Values estimated by a neural network for known or invented materials (not calculations).

When a film of crystalline MoTaN2 on a-HfO2, with 7 interfacial O atoms per nm² is calculated with ML-DFT (r2SCAN) (remark: a learned potential made the glass; this method failed a lab check), the Φm,eff is 5.15 eV.